Neural-network predictions for known or invented materials:

According to ML-r²SCAN+rVV10 with HSE06 band edges, C on As's site in Ba(AsF6)2 (space group P1) (in the growth that favours it most) (remark: further charges may be stable) has a formation energy with Fermi level in mid gap of 1.83 eV.

According to ML-r²SCAN, V5Sn4 (space group No. 64) has an estimated band gap of 0.00 eV.